ML-r²SCAN gives Sc3Pt4Zn2 in C2/m a bare plasma frequency ωpl of 4.00 eV. ML-r²SCAN predicts that a-SiO2/(Ti,La)Ox/a-HfO2 (Ti:La = 75:25 in the interlayer) (remark: a learned potential made the glass; this method failed a lab check; the HfO2 is largely crystalline) has a shift in threshold voltage of -0.219 V. ML-HSE predicts that Tl2SrO2 in P-3m1 has an electronic dielectric constant of 6.01. ML-HSE gives a-Ge6As16Te67Se11 (at.%) (remark: a learned potential made the glass) an estimated bandgap energy with band tails omitted of 1.33 eV. ML-HSE06 + spin-orbit coupling gives AlAs/In0.4375Al0.5625As0.9375Sb0.0625 on GaAs(001) (remark: this method failed a lab check) a conduction band offset of the second layer with respect to the first layer of 0.02 eV. ML-r²SCAN predicts that Pd13Tl9 in P-3m1 has a formation energy per atom of -0.23 eV per atom. ML-DD-r²SCANH with spin-orbit coupling predicts that Ag2ZnSiSeS3 in P1 has an estimated energy gap of 2.90 eV. ML-r²SCAN and r²SCAN+rVV10 predicts that Ca5OS4 in Pnnm has an electronic dielectric constant of 4.34. ML-r²SCAN predicts that the (100) surface of Ta2O5 in I4/m has an ionisation energy of 7.36 eV. ML-r²SCAN+rVV10 gives two-layer YOCl (remark: this method failed a lab check) a separation energy per unit area of 0.266 J/m². ML-HSE gives W incorporated on the Nb sublattice in gallium orthoniobate in C2/m (remark: further charges may be stable) a (+1/0) donor level above the valence band of 4.06 eV. ML-r²SCAN gives CaAg7Zn5 in Imm2 an estimated energy gap of 0.00 eV. ML-r²SCAN+rVV10 predicts that Cs6BrCl5 in C2/m has an electron band mass of 0.42 m0. ML-r²SCAN gives TaCr2CP in Cmcm a shear modulus μ of 121 GPa. ML-HSE predicts that CuC2O4·3H2O in Pcca has an electronic dielectric constant of 2.48. ML-DD-RSH-CAM with spin-orbit coupling gives Cu2CaSiS4 in Pmn21 an estimated energy gap of 3.84 eV.